Estimated by a model fitted to DFT

| Compound | Case | Method | Remark | Result |
|---|---|---|---|---|
| 2H-molybdenum disulphide | copper-bromine pair (Cu_{Mo}–Br_{S}) | ML-predicted HSE06 hybrid DFT | shallow levels aren't counted | (−/2−) CTL above the VBM 0.96 eV |
| corundum (aluminum oxide) | tantalum-carbon pair (Ta_{Al}–C_{Al}) | ML-predicted HSE06 hybrid DFT | - | pairing energy for (C_{Al}-Ta_{Al})^{-} from C_{Al}^{-} + Ta_{Al}^{0} (energy released on pairing) 3.17 eV |